Surrogate-model predictions (not simulated directly).

Ag1 Au1 Mo2 Sr1 (#225)
functional: ML-r²SCAN
universal elastic anisotropy index: 0.70

Ce3 Ge3 In1 (#12)
functional: ML-r²SCAN
universal elastic anisotropy index: 0.42

Ga2 Pd1 Sn4 Y1 (#123)
functional: ML-r²SCAN
universal elastic anisotropy index: 1.16

Ca1 Hf3 Ni4 (#166)
functional: ML-r²SCAN
universal elastic anisotropy index: 0.37

In1 La1 Pt2 (#194)
functional: ML-r²SCAN
universal elastic anisotropy index: 0.124

Fe1 Lu1 Mn2 O6 (#1)
functional: ML-r2SCAN+U
universal elastic anisotropy index: 0.43

Co4Al2C (I41/amd)
functional: ML-r²SCAN
universal elastic anisotropy index: 0.32

Ba2SrAg3Sb4 (P-4m2)
functional: ML-r2SCAN+rVV10
universal elastic anisotropy index: 0.255

La4AlSi2O11 (P-1)
functional: ML-r2SCAN+rVV10
universal elastic anisotropy index: 0.51

Hf1 La1 Pt16 Y6 (#99)
functional: ML-r²SCAN
universal elastic anisotropy index: 0.32

Cu1 Pd9 Y2 (#123)
functional: ML-r²SCAN
universal elastic anisotropy index: 1.30

In1 Mn2 Pd4 Sn1 (#166)
functional: ML-r²SCAN
universal elastic anisotropy index: 2.79

Fe2 La4 N4 Ti1 (#152)
functional: ML-r²SCAN
universal elastic anisotropy index: 0.178

La15 Sr1 (#123)
functional: ML-r²SCAN
universal elastic anisotropy index: 1.35

ScFe3PIr8Rh (F-43m)
functional: ML-r²SCAN
universal elastic anisotropy index: 0.217

N11 Th1 V2 W7 (#71)
functional: ML-r²SCAN
universal elastic anisotropy index: 0.179

InRu4P12 (Im-3)
functional: ML-r²SCAN
universal elastic anisotropy index: 0.053

Au3 Ga1 Y4 (#166)
functional: ML-r²SCAN
universal elastic anisotropy index: 0.196

Hg3 Pt1 Se4 (#215)
functional: ML-r2SCAN+rVV10
universal elastic anisotropy index: 1.72

La5Sc5S4O10 (I4/m)
functional: ML-r2SCAN+rVV10
universal elastic anisotropy index: 0.81

YAg3Cu4O12 (Im-3)
functional: ML-r2SCAN+U
universal elastic anisotropy index: 0.065

SnTa3Nb2 (Cmmm)
functional: ML-r²SCAN
universal elastic anisotropy index: 0.274

Al9 Cu1 Ga1 (#194)
functional: ML-r²SCAN
universal elastic anisotropy index: 0.31

Al3 Ti1 Zr2 (#74)
functional: ML-r²SCAN
universal elastic anisotropy index: 1.14

Na3LaSc2Se6 (C2/m)
functional: ML-r2SCAN+rVV10
universal elastic anisotropy index: 0.53

Pd4 Sc3 Zn2 (#12)
functional: ML-r²SCAN
universal elastic anisotropy index: 1.50

K₂PdF₆ (potassium hexafluoropalladate(IV)) (#136)
functional: ML-r²SCAN
universal elastic anisotropy index: 1.37

ScGaPd4Al2 (R-3m)
functional: ML-r²SCAN
universal elastic anisotropy index: 1.84

HgC₄N₃H₅Br₂ (#11)
functional: ML-r2SCAN+rVV10
universal elastic anisotropy index: 4.4

Al1 Ga1 Sr1 Zn2 (#107)
functional: ML-r²SCAN
universal elastic anisotropy index: 0.244

Nb6MgGe (Pm-3)
functional: ML-r²SCAN
universal elastic anisotropy index: 0.50

Pt4 Sc3 Ti1 (#139)
functional: ML-r²SCAN
universal elastic anisotropy index: 0.99